{"formula": "B₄₃Se₅₇ glass (at.%)", "xc": "ML-r²SCAN with HSE06's shift", "remark": "a learned potential made the glass; this method failed a lab check", "estimated E_g (Tauc) [eV]": 2.61}
{"formula": "(Al₂O₃)₀.₃₀₇(SiO₂)₀.₃₆₆(SrO)₀.₃₂₇ glass", "xc": "ML-r²SCAN with HSE06's shift", "remark": "a learned potential made the glass; this method failed a lab check", "estimated E_g (Tauc) [eV]": 5.89}
{"formula": "(Nb₂O₅)₀.₆(SiO₂)₀.₂₂₄(TiO₂)₀.₁₇₆ glass", "xc": "ML-r²SCAN with HSE06's shift", "remark": "a learned potential made the glass; this method failed a lab check", "estimated E_g (Tauc) [eV]": 4.21}
{"formula": "amorphous As37Sb13Te42Se8", "xc": "ML-r²SCAN with HSE06's shift", "remark": "a learned potential made the glass; this method failed a lab check", "estimated E_g (Tauc) [eV]": 0.72}